Approximate values from a learned model for real and hypothetical materials (not first-principles results)

compound, functional, remark, density ρ [g/cc]
amorphous La60Fe40 oxide, ML-r²SCAN+rVV10, a learned potential made the glass, 5.94
amorphous Ni39Si35Ca26 oxide, ML-r²SCAN+rVV10, a learned potential made the glass, 3.42